zirconium gallium oxide glass (Zr0.61Ga0.39O1.805) was studied in ML-r²SCAN+rVV10 (remark: a learned potential made the glass), where its mass density ρ_m equals 5.36 g/cm3.
Se-Ge-S-P glass (26 at.% Ge, 21 at.% S and 20 at.% P, balance Se) was studied in ML-r²SCAN+rVV10 (remark: a learned potential made the glass), where its mass density ρ_m equals 3.56 g/cm3.
non-crystalline Nb2O5-Al2O3-TiO2 (31 mol% Al2O3 and 27.6 mol% TiO2, balance Nb2O5) was studied in ML-r²SCAN+rVV10 (remark: a learned potential made the glass), where its mass density ρ_m equals 4.05 g/cm3.
Ge-Se-Sb glass (42 at.% Se and 6 at.% Sb, balance Ge) was studied in ML-r²SCAN+rVV10 (remark: a learned potential made the glass), where its mass density ρ_m equals 4.93 g/cm3.
amorphous Sb28In3Se69 was studied in ML-r²SCAN+rVV10 (remark: a learned potential made the glass), where its mass density ρ_m equals 5.09 g/cm3.
non-crystalline Mo-Au-W (17 at.% Au and 6 at.% W, balance Mo) was studied in ML-r2SCAN meta-GGA (remark: a learned potential made the glass), where its mass density ρ_m equals 12.02 g/cm3.
calcium tungsten gallium oxide glass (Ca0.65W0.23Ga0.12O1.52) was studied in ML-r²SCAN+rVV10 (remark: a learned potential made the glass), where its mass density ρ_m equals 4.47 g/cm3.
amorphous Sr69Nb24Bi7 oxide was studied in ML-r²SCAN+rVV10 (remark: a learned potential made the glass), where its mass density ρ_m equals 4.89 g/cm3.
hafnium magnesium lanthanum oxide glass (Hf0.69Mg0.27La0.04O1.71) was studied in ML-r²SCAN+rVV10 (remark: a learned potential made the glass), where its mass density ρ_m equals 8.14 g/cm3.
amorphous Ti76Ta11B13 was studied in ML-r2SCAN meta-GGA (remark: a learned potential made the glass), where its mass density ρ_m equals 6.05 g/cm3.
Within ML-r²SCAN+rVV10, amorphous Ge46Ti35Hf14Te5 oxide (remark: a learned potential made the glass) is found to have a mass density ρ_m of 4.74 g/cm3.
Within ML-r²SCAN+rVV10, SiMgYAlON glass (18.5 at.% Si, 8.4 at.% Mg, 8 at.% Y, 5.2 at.% Al, 49.1 at.% O and 10.8 at.% N) (remark: a learned potential made the glass) is found to have a mass density ρ_m of 3.39 g/cm3.
Within ML-r²SCAN+rVV10, Se-Ge-Si glass (32 at.% Ge and 28 at.% Si, balance Se) (remark: a learned potential made the glass) is found to have a mass density ρ_m of 4.06 g/cm3.
Within ML-r²SCAN+rVV10, amorphous W82As11Si4Sn3 oxide (remark: a learned potential made the glass) is found to have a mass density ρ_m of 5.19 g/cm3.
Within ML-r²SCAN+rVV10, amorphous Si70B30 oxynitride with 43% N (remark: a learned potential made the glass) is found to have a mass density ρ_m of 2.41 g/cm3.
Within ML-r²SCAN+rVV10, Sb-Te-Se glass (37 at.% Te and 15 at.% Se, balance Sb) (remark: a learned potential made the glass) is found to have a mass density ρ_m of 5.79 g/cm3.
amorphous Zr81Al19 oxynitride with 14% N was studied in ML-r²SCAN+rVV10 (remark: a learned potential made the glass), where its mass density ρ_m equals 5.19 g/cm3.
Within ML-r²SCAN+rVV10, niobium bismuth oxide glass (Nb0.91Bi0.09O2.41) (remark: a learned potential made the glass) is found to have a mass density ρ_m of 4.51 g/cm3.
Within ML-r²SCAN+rVV10, Te-Se-Sn-Sb glass (33 at.% Se, 5 at.% Sn and 3 at.% Sb, balance Te) (remark: a learned potential made the glass) is found to have a mass density ρ_m of 5.43 g/cm3.
Within ML-r²SCAN+rVV10, LaSiON glass (30.2 at.% La, 12.3 at.% Si, 32.8 at.% O and 24.7 at.% N) (remark: a learned potential made the glass) is found to have a mass density ρ_m of 5.63 g/cm3.
Within ML-r²SCAN+rVV10, Se-Al-As glass (26 at.% Al and 23 at.% As, balance Se) (remark: a learned potential made the glass) is found to have a mass density ρ_m of 4.07 g/cm3.
P-Si-W glass (38 at.% Si and 20 at.% W, balance P) was studied in ML-r2SCAN meta-GGA (remark: a learned potential made the glass), where its mass density ρ_m equals 6.04 g/cm3.
Within ML-r²SCAN+rVV10, amorphous Bi60Mg40 oxide (remark: a learned potential made the glass) is found to have a mass density ρ_m of 7.04 g/cm3.
Within ML-r²SCAN+rVV10, tantalum silicon titanium hafnium oxide glass (Ta0.57Si0.21Ti0.17Hf0.05O2.285) (remark: a learned potential made the glass) is found to have a mass density ρ_m of 6.00 g/cm3.